# Surrogate-model predictions (not first-principles results)

SrCa2Pt7Si2 [R-3m] / ML-r²SCAN / plasma energy: 3.92 eV